Estimates for ideal, clean interfaces

Crystal	Functional	Remark	Work of separation [J/m²]
orthorhombic Sc$_{2}$Te$_{3}$(001) deposited on orthorhombic PbZrO$_{3}$(100)	ML-predicted r2SCAN+rVV10	-	0.7
Fm-3m Ag(100) on Cc Cu2SiS3(010)	ML-predicted r2SCAN+rVV10	this method failed a lab check: work of separation	1.1
Pnma ZrGe(010) on P21/c Pd7Se2(10-1)	ML-predicted r2SCAN+rVV10	-	3.5
CuPd(110) on top of V-terminated V$_{2}$AlC(0001) (211 MAX type)	ML-predicted r2SCAN+rVV10	this method has passed no lab check, and failed one on pairs that react	4.7